Estimates for ideal, clean interfaces

At the ML-estimated r2SCAN+rVV10 level, hexagonal Pt2Ge (10-10) on top of tetragonal Nb5Se4 (110) shows an interface separation energy of 1.75 J/m^2.
At the ML-estimated r2SCAN+rVV10 level, tetragonal NbTe4 (111) on top of orthorhombic PbBr2 (001) (remark: this method failed a lab check: work of separation) shows an interface separation energy of 0.27 J/m^2.
At the ML-estimated r2SCAN+rVV10 level, Fm-3m Pd(110) on Pnma TiB(001) shows an interface separation energy of 4.78 J/m^2.
At the ML-estimated r2SCAN+rVV10 level, hexagonal NbN (10-10) on top of rock-salt LaBi (100) shows an interface separation energy of 1.42 J/m^2.